About these data: all values are estimated by a machine-learned model of the named method and are neither calculated nor measured. Some random noise has been added.

With ML-predicted HSE06, the incremental binding energy (separate cluster and interstitial minus the combined complex, all neutral) for an extra Ru atom between lattice sites bound to a single MgV defect in diamond-cubic Ge is 2.70 eV.
Density functional theory with ML-predicted HSE06 puts the pair binding energy (neutral pair from neutral constituents, positive if bound) for C on N's site next to Re on B's site in h-BN (P63/mmc) at about 1.9 eV.
Note that the ML-predicted r2SCAN separation energy per unit area (after relaxation, impurity kept on the side that minimizes the energy) for an overlayer of Os (0001) on Ga2O3 (100) (β-gallia structure) with a sheet density of 8.5e14 F atoms per cm² at the buried interface (remark: not checked against measurements) is 0.1 J m-2.
As for a Hf–Ti defect pair (Hf_{Ge}–Tiᵢ) in α-germanium, the binding energy of the complex (neutral pair from neutral constituents, positive means attraction) with ML-predicted HSE06 comes out at 1.19 eV.
ML-predicted r2SCAN puts the segregation energy per dopant atom for the Cl_i defect at the plane of contact between NbAu2 (relaxed from COD 1510446) and Si (111) (remark: an idealized interface) at -3.92 eV.
The ML-predicted HSE06 binding energy of the complex (energy cost of separating the pair) for neutral pair from neutral constituents for Mg on Ge's site next to Sb on O's site in alpha-quartz GeO2 (P3121) is 5.15 eV.
Method: ML-predicted r²SCAN+rVV10; property: interfacial work of separation; structure: Tl (0001) bonded to ZrO2 (-111) (baddeleyite structure) with C impurities at 9.0e14 cm⁻² in between (remark: this method failed a lab check: a work of adhesion's change between two substrates); value: 0.70 J m-2.
Q: What is the ML-predicted HSE06 total association energy (energy released when the vacancy and all dopants come together, all species neutral) for a vacant site bordered by one P and three Al in substitutional positions in diamond cubic Si (Fd-3m, No. 227)? A: 4.8 eV.
For a defect pair of a substitutional F impurity and a substitutional Pd impurity (F(Ge)–Pd(Ge)) in α-germanium, ML-predicted HSE06 gives the association energy (isolated defects minus complex) for neutral defects as 1.7 eV.
